Machine-learning estimates:

1. amorphous In24.6Si7.9Sn4.2Zn1.1O62.2: ML-r2SCAN+rVV10 (remark: a learned potential made the glass) formation energy per atom -2.0 eV atom⁻¹
2. amorphous Ga73W11B11Zr5: ML-r²SCAN (remark: a learned potential made the glass) formation energy per atom 0.1 eV atom⁻¹
3. amorphous SiB0.424C1.242N0.364 (2.955 g/cc): ML-r2SCAN+rVV10 (remark: a learned potential made the glass) formation energy per atom 0.0 eV atom⁻¹
4. amorphous Ti30Pb26Te25Ge19 oxide: ML-r2SCAN+rVV10 (remark: a learned potential made the glass) formation energy per atom -2.0 eV atom⁻¹
5. amorphous Ge32Te31Se37: ML-r2SCAN+rVV10 (remark: a learned potential made the glass) formation energy per atom -0.1 eV atom⁻¹
6. amorphous W15.2Si10.6Ga2.9O71.3: ML-r2SCAN+rVV10 (remark: a learned potential made the glass) formation energy per atom -2.4 eV atom⁻¹
7. amorphous La45Si34Zr21 oxide: ML-r2SCAN+rVV10 (remark: a learned potential made the glass) formation energy per atom -3.5 eV atom⁻¹
8. amorphous CoTaP (atomic ratio Co:Ta:P = 69:25:6): ML-r²SCAN (remark: a learned potential made the glass) formation energy per atom 0.0 eV atom⁻¹
9. amorphous Hf25.4Ba11.9O62.7: ML-r2SCAN+rVV10 (remark: a learned potential made the glass) formation energy per atom -3.6 eV atom⁻¹
10. amorphous GeTeSe (atomic ratio Ge:Te:Se = 47:14:39): ML-r2SCAN+rVV10 (remark: a learned potential made the glass) formation energy per atom -0.1 eV atom⁻¹
11. amorphous In21.2Hf9.9Sn4.4W1.1O63.5: ML-r2SCAN+rVV10 (remark: a learned potential made the glass) formation energy per atom -2.4 eV atom⁻¹
12. amorphous Co81Nb9B7Zr3: ML-r²SCAN (remark: a learned potential made the glass) formation energy per atom 0.1 eV atom⁻¹
13. amorphous Hf21.5Al7.6Ti5.5O65.4: ML-r2SCAN+rVV10 (remark: a learned potential made the glass) formation energy per atom -3.6 eV atom⁻¹
14. amorphous Zr17.8Y15.7Nb2.1O64.4: ML-r2SCAN+rVV10 (remark: a learned potential made the glass) formation energy per atom -3.7 eV atom⁻¹
15. amorphous Zr71La29: ML-r²SCAN (remark: a learned potential made the glass) formation energy per atom 0.1 eV atom⁻¹
16. amorphous Co5Fe3B2: ML-r²SCAN (remark: a learned potential made the glass) formation energy per atom 0.0 eV atom⁻¹
17. amorphous Si13.5Ga12.8Ge9.2O64.5: ML-r2SCAN+rVV10 (remark: a learned potential made the glass) formation energy per atom -2.3 eV atom⁻¹
18. amorphous In36.2Si2Sn1.2O60.6: ML-r2SCAN+rVV10 (remark: a learned potential made the glass) formation energy per atom -1.8 eV atom⁻¹
19. amorphous Ni80Si16Co4: ML-r²SCAN (remark: a learned potential made the glass) formation energy per atom -0.1 eV atom⁻¹
20. amorphous Te18Ge11Hf2.3Si2O66.7: ML-r2SCAN+rVV10 (remark: a learned potential made the glass) formation energy per atom -1.6 eV atom⁻¹
21. amorphous Ge16.8Zr6.7Al5.7Ta4.4O66.4: ML-r2SCAN+rVV10 (remark: a learned potential made the glass) formation energy per atom -2.5 eV atom⁻¹
22. amorphous InSbTe (atomic ratio In:Sb:Te = 8:62:30): ML-r2SCAN+rVV10 (remark: a learned potential made the glass) formation energy per atom 0.0 eV atom⁻¹
23. amorphous TaGeAsSe (atomic ratio Ta:Ge:As:Se = 20:10:51:19): ML-r2SCAN+rVV10 (remark: a learned potential made the glass) formation energy per atom -0.3 eV atom⁻¹
24. amorphous P68Na20Si12: ML-r²SCAN (remark: a learned potential made the glass) formation energy per atom -0.3 eV atom⁻¹
25. amorphous W15.3B13.7Zr1.5O69.5: ML-r2SCAN+rVV10 (remark: a learned potential made the glass) formation energy per atom -2.4 eV atom⁻¹
26. amorphous InTeSe (atomic ratio In:Te:Se = 6:78:16): ML-r2SCAN+rVV10 (remark: a learned potential made the glass) formation energy per atom 0.0 eV atom⁻¹
27. amorphous NiSiNH (atomic ratio Ni:Si:N:H = 59:11:8:22, 2.643 g/cc): ML-r2SCAN+rVV10 (remark: a learned potential made the glass) formation energy per atom 0.1 eV atom⁻¹
28. amorphous GeAsSe (atomic ratio Ge:As:Se = 26:35:39): ML-r2SCAN+rVV10 (remark: a learned potential made the glass) formation energy per atom -0.1 eV atom⁻¹
29. amorphous AuZrSiB (atomic ratio Au:Zr:Si:B = 64:8:19:9): ML-r²SCAN (remark: a learned potential made the glass) formation energy per atom -0.2 eV atom⁻¹
30. amorphous GaAsSb (atomic ratio Ga:As:Sb = 53:24:23): ML-r2SCAN+rVV10 (remark: a learned potential made the glass) formation energy per atom -0.1 eV atom⁻¹
31. amorphous Si24Hf9.3O66.7: ML-r2SCAN+rVV10 (remark: a learned potential made the glass) formation energy per atom -3.1 eV atom⁻¹
32. amorphous S78Sr22 oxide: ML-r2SCAN+rVV10 (remark: a learned potential made the glass) formation energy per atom -2.1 eV atom⁻¹